# Machine-learning estimates

formula	functional	hole barrier from SrBiO3 into TiO2 [eV]
monoclinic SrBiO3(011)/TiO2(110) [P4_2/mnm] heterojunction	ML-r2SCAN+rVV10 with HSE06 band edges	1.58